Estimates from a network trained on simulations (not calculations)

ML-r2SCAN+rVV10 with HSE06 band edges gives Ga_Te in GaLaTe3 in Pmn2_1 (defect formation energy minimized over growth conditions) (remark: further charges may be stable) a formation energy at the VBM for charge state -1 of 2.66 eV.
ML-r2SCAN with HSE06 band edges gives H_i in Mg3Ca3Te2O12 in Ia-3d (defect formation energy minimized over growth conditions) (remark: further charges may be stable) a formation energy at the VBM for charge state -1 of 5.97 eV.
ML-r2SCAN+rVV10 with HSE06 band edges predicts that Zn_Ga in GaMg2AgSe4 in I-42m (defect formation energy minimized over growth conditions) (remark: further charges may be stable) has a formation energy at the VBM for charge state -1 of 1.66 eV.
ML-r2SCAN+rVV10 with HSE06 band edges predicts that F_S in ordered W0.5Mo0.5S2 in P-3m1 (defect formation energy minimized over growth conditions) (remark: further charges may be stable) has a formation energy at the VBM for charge state -1 of 2.78 eV.
ML-r2SCAN+rVV10 with HSE06 band edges predicts that interstitial H in Mg3HgTe4 in P-43m (in the growth that favours it most) (remark: further charges may be stable) has a formation energy at the VBM for charge state -1 of 3.25 eV.
ML-r2SCAN with HSE06 band edges gives interstitial H in CaAl4O7 in C2/c (in the growth that favours it most) (remark: further charges may be stable) a formation energy at the VBM for charge state -1 of 6.42 eV.
ML-r2SCAN with HSE06 band edges predicts that Sb on Te's site in Li2Al2SeTe3 in C2 (in the growth that favours it most) (remark: further charges may be stable) has a formation energy at the VBM for charge state -1 of 2.54 eV.
ML-r2SCAN with HSE06 band edges predicts that Mg on La's site in La2Zr2O7 in C2/m (in the growth that favours it most) (remark: further charges may be stable) has a formation energy at the VBM for charge state -1 of 4.18 eV.